Estimates only: a machine-learned model predicted what each named method would give, and no value below is a calculation or measurement. Some random noise has been added.

In the ML-DFT-HSE06 description of a complex of Y on the Si site and a Ge vacancy defect (Y_{Si}–Vac_{Ge}) in zinc blende SiGe (ordered alloy phase), the binding energy (neutral defects, energy cost of separating the pair) is 2.7 eV.
Question: For Sn on Ge's site next to interstitial Cr in diamond-cubic Ge (Fd-3m), what is the binding energy (neutral pair from neutral constituents, positive if bound) in ML-DFT-HSE06? Answer: 0.2 eV.
Note that the ML-DFT-HSE06 binding energy (positive if they attract) (between neutral defects) for the Be(Si)–Ta(Si) center in diamond cubic Si (Fd-3m, #227) is 1.80 eV.
Within ML-DFT-HSE06, the total vacancy-dopant binding energy for a complex of one vacancy and one Mg and three C on adjoining lattice sites in diamond cubic Si (Fd-3m, #227) (remark: all defects neutral) comes to 4.4 eV.
At the ML-DFT-HSE06 level, the interstitial trapping energy for a monovacancy with two As substituted in its first shell in silicon (Si) with an interstitial Zr atom attached (remark: all defects neutral) is 2.59 eV.
We report the ML-DFT-HSE06 pair binding energy for neutral defects (> 0 is attractive) for Cd on Si's site next to Ge on Si's site in diamond cubic Si (Fd-3m) as 0.14 eV.
For a system consisting of interstitial Au trapped by a dopant-vacancy complex of composition Bi3V in diamond-cubic Ge (Fd-3m) (remark: all defects neutral), the ML-DFT-HSE06 incremental interstitial binding energy is about 2.1 eV.
The ML-DFT-HSE06 data give the total binding energy (neutral cluster relative to all its separate neutral parts, positive if bound) for the vacancy-centred AsSeV cluster in diamond cubic Si as about 4.5 eV.
